These calculated values have been blurred a little, so none is exact

HfZrO4 (Pc), V_Zr vacancy paired with a hydrogen atom at an interstitial site, an ordered alloy by approximate HSE06 (remark: the host may rearrange around v_Zr–H_i(+2); a lower state of v_Zr–H_i(+2) may be missing; the host may rearrange around v_Zr–H_i(+1)) -> transition level for +2/+1 relative to the VBM 0.34 eV
monoclinic HfO2, In replacing a Hf atom paired with a Sr_Hf substitution by approximate HSE06 (remark: the host may rearrange around In_Hf–Sr_Hf(0); the host may rearrange around In_Hf–Sr_Hf(-1)) -> transition level below conduction band (0/-1) 4.53 eV
beta-Ga2O3, nearest-neighbour configuration of a single Zr atom replacing Ga and Li on the Ga sublattice by approximate HSE06 -> neutral complex dissociation energy 3.96 eV
orthorhombic Si2N2O, first-neighbour pair formed by an interstitial H atom and a single P atom replacing Si by approximate HSE06 (remark: P_Si–H_i(+2) is lower with its parts further apart) -> energy gain upon P_Si(+1) + H_i(+1) → P_Si–H_i(+2) -1.14 eV
α-quartz SiO2, complex of Ga substituting for Si and N on the O sublattice at nearest-neighbour separation by approximate HSE06 -> binding energy (attraction positive) for Ga_Si(0) + N_O(0) → Ga_Si–N_O(0) 1.42 eV
C-type Sc2O3, nearest-neighbor pair of an extra, interstitial H atom and Si in place of one Sc atom by approximate HSE06 -> transition level above valence band (+2/0) 3.84 eV
diamond, substitutional Ge on the C sublattice paired with an O atom occupying a C site by approximate HSE06 -> energy lowering upon pairing, Ge_C(0) + O_C(0) → Ge_C–O_C(0) 2.22 eV
zinc-blende SiGe, C_Si-P_Ge complex, an ordered alloy by approximate HSE06 (remark: C_Si–P_Ge(0) can rearrange into a lower defect; C_Si(0) can rearrange into a lower defect) -> reaction energy gain for C_Si(0) + P_Ge(+1) + e⁻ → C_Si–P_Ge(0) 0.01 eV
α-Al2O3, Ga_Al-Hf_Al complex by approximate HSE06 -> binding energy (positive if they attract) (Ga_Al(0) + Hf_Al(+1) → Ga_Al–Hf_Al(+1)) -0.01 eV
4H-SiC, nearest-neighbor pair of interstitial H and a Ge atom occupying a Si site by approximate HSE06 -> (+1/-1) level measured from the valence band maximum 1.88 eV
argutite (GeO2), antimony atom occupying a germanium site next to a germanium vacancy by approximate HSE06 (remark: the host may rearrange around Sb_Ge–v_Ge(+1); the host may rearrange around Sb_Ge–v_Ge(0)) -> transition level above valence band (+1/0) 0.91 eV
wurtzite GaN, substitutional In on the Ga site and Zn occupying one Ga site side by side by approximate HSE06 -> thermodynamic 0/-1 level above the valence band 0.28 eV